To the reader: each result here is what a machine-learned model estimates the named functional would give, not a calculation or measurement. Some random noise has been added.

The short answer is that the ML-estimated HSE06 hybrid DFT pair binding energy (neutral pair from neutral constituents, positive = bound) for the tin-scandium pair (Sn_Si–Sc_Si) in diamond cubic Si (Fd-3m, no. 227) is 0.91 eV.
If ML-estimated r2SCAN meta-GGA is used for the Fe(110)/PtCoO2(11-20) (delafossite type) interface after the addition of a sheet density of 8.7e14 Mg atoms per cm² (remark: not checked against measurements), the resulting relaxed work of separation (cost per unit area of detaching the film, with the impurity on the more favourable face) is 2.4 J/m^2.
The ML-estimated HSE06 hybrid DFT result for the binding energy (positive if they attract) (between neutral defects) of a Zn interstitial next to an interstitial Li atom in InGaZnO₄ (IGZO) (P2/m, #10, an ordered alloy) is 0.23 eV.
Density functional theory with ML-estimated HSE06 hybrid DFT puts the total association energy (energy released when the vacancy and all dopants come together, all species neutral) for the vacancy-dopant cluster Zn2As2V in silicon (Si) at 6.9 eV.
Note that the ML-estimated HSE06 hybrid DFT trap binding energy (last interstitial only, all species neutral, positive if trapped) for diamond cubic Si (Fd-3m) containing an extra W atom between lattice sites attached to the vacancy-dopant cluster Al4V is about 2.5 eV.
Checked the ML-estimated HSE06 hybrid DFT pair binding energy (neutral defects, positive = bound) for a vanadium interstitial defect complexed with oxygen-site antimony in zircon-type O4SiZr and got 3.7 eV.
The predicted work of separation (relaxed, with the impurity staying on whichever surface gives the lower energy) for the Sn(100)/HfSi2(111) (C49 type) stack with N impurities at 1.4e15 cm⁻² between the layers (remark: this method has passed no lab check, and failed one on pairs that react), using ML-estimated r2SCAN+rVV10, is about 0.7 J/m^2.
Turning to Cl on O's site next to Hf on Zn's site in wurtzite ZnO (P63mc), the ML-estimated HSE06 hybrid DFT Eb (neutral defects, > 0 is attractive) amounts to -1.3 eV.
The ML-estimated HSE06 hybrid DFT functional places the incremental binding energy (separate cluster and interstitial minus the combined complex, all neutral) for diamond cubic Si containing a single C interstitial attached to a cluster of four Te substituted next to a vacancy at 1.2 eV.
Method: ML-estimated r2SCAN meta-GGA; property: bulk-to-interface transfer energy (dopant energy at the best interface site minus that in the semiconductor); structure: one Sb atom in place of a host Si atom in the interfacial region of CuAl/Si(111) (remark: an idealized interface); value: -0.9 eV.
With the ML-estimated HSE06 hybrid DFT functional, the sequential binding energy (energy with which the preformed neutral cluster holds one further neutral interstitial) for the Ni_i defect trapped by the Be4V cluster in diamond-cubic Ge (Fd-3m) works out to about 1.1 eV.
[ML-estimated r2SCAN meta-GGA] The segregation energy (minimum dopant energy over interface sites minus its energy within the semiconductor) for B at a site normally held by Si where Y2Zr2O7 meets Si3Ge(001) (remark: an idealized interface; a learned potential made the glass) is -0.08 eV.
Note that the ML-estimated HSE06 hybrid DFT pairing energy for neutral pair from neutral constituents (energy cost of separating the pair) for the Nb-Pt pair (Nb_Ge–Pt_Ge) in zinc-blende Si0.5Ge0.5 (an ordered alloy) is 1.5 eV.
The entry for the Ru(0001)/SrO(110) (rock salt type) interface with a sheet density of 9.8e14 B atoms per cm² (remark: not checked against measurements) records the ML-estimated r2SCAN meta-GGA impurity-modified work of separation as about 2.97 J/m^2.
For the segregation energy per atom (most stable interface position minus a position inside the semiconductor) of Te substituting for Ge in the interfacial region of Zr0.8Sc0.2O1.9/Ge(100) (remark: an idealized interface; a learned potential made the glass), ML-estimated r2SCAN meta-GGA yields -1.4 eV.
Note that the ML-estimated HSE06 hybrid DFT Eb for neutral pair from neutral constituents (> 0 is attractive) for La on B's site next to P on N's site in h-BN (P63/mmc) is 1.4 eV.
In ML-estimated HSE06 hybrid DFT, the binding energy (positive if they attract) (between neutral defects) associated with a pair made of a Cl substitutional and the Mo interstitial (Cl_{Si}–Moᵢ) in Si is about 1.9 eV.
Estimated interface segregation energy for the PdGa (relaxed from COD 8103055)/Si(110) heterointerface hosting one Co atom in an interstitial position (remark: an idealized interface) (ML-estimated r2SCAN meta-GGA): -2.1 eV.
